Surrogate-model predictions (not first-principles results).

| Formula | Symmetry | Functional | Energy of formation [eV per atom] |
|---|---|---|---|
| Y₄CoPd₃ | P4/mmm, no. 123 | ML-r2SCAN | -0.7 |